Properties predicted by machine learning.

Sb62S27Ge11 glass; ML-r²SCAN+rVV10 (remark: a learned potential made the glass); CN_avg: 3